Surrogate-model predictions

Compound, Functional, Remark, Result
Nd (0001) deposited on MnPt (101), ML-estimated r²SCAN+rVV10, -, ideal work of separation (W_sep) 2.81 J m-2
AlF3 (0001) deposited on IrF3 (0001), ML-estimated r²SCAN+rVV10, -, ideal work of separation (W_sep) 0.76 J m-2
Pd4S (110) deposited on HfB2 (11-20), ML-estimated r²SCAN+rVV10, -, ideal work of separation (W_sep) 4.73 J m-2
Cmcm SrSn(111) on Fm-3m LaBi(100), ML-estimated r²SCAN+rVV10, -, ideal work of separation (W_sep) 0.86 J m-2
GdScO3 (001) deposited on BaSnO3 (110), ML-estimated r²SCAN+rVV10, -, ideal work of separation (W_sep) 3.2 J m-2
Cr3C (010) deposited on PbI2 (0001), ML-estimated r²SCAN+rVV10, this method failed a lab check: work of separation, ideal work of separation (W_sep) 1.11 J m-2
film of In (101) on C (111) (diamond type), ML-estimated r²SCAN+rVV10, this method failed its lab check, separation work 0.55 J m-2
Pm-3m HfRu(100) on Pm-3m YPt3(100), ML-estimated r²SCAN+rVV10, -, ideal work of separation (W_sep) 5.95 J m-2
Cr3Si (100) deposited on Ag (100), ML-estimated r²SCAN+rVV10, -, ideal work of separation (W_sep) 2.56 J m-2
Mo3B2 (100) deposited on CoPt (001), ML-estimated r²SCAN+rVV10, -, ideal work of separation (W_sep) 5.15 J m-2
TaB (001) deposited on GaF3 (0001), ML-estimated r²SCAN+rVV10, this method failed a lab check: work of separation, ideal work of separation (W_sep) 2.94 J m-2
orthorhombic BaTiO3 (010) deposited on GaP (100), ML-estimated r²SCAN+rVV10, -, ideal work of separation (W_sep) 0.72 J m-2
K2PtS2 (001) deposited on YVO4 (100), ML-estimated r²SCAN+rVV10, -, ideal work of separation (W_sep) 0.35 J m-2
P6322 Ni3N(11-21) on Pm-3m SrMg(110), ML-estimated r²SCAN+rVV10, -, ideal work of separation (W_sep) 2.72 J m-2
film of Ag (001) on orthorhombic perovskite-structured YAlO3 (010), ML-estimated r²SCAN+rVV10, this method failed a lab check: a work of adhesion's change between two substrates, separation work 1.41 J m-2
TiAlN2 (001) [rock salt (100)] deposited on BaS (100), ML-estimated r²SCAN+rVV10, this method failed a lab check: work of separation, ideal work of separation (W_sep) 0.76 J m-2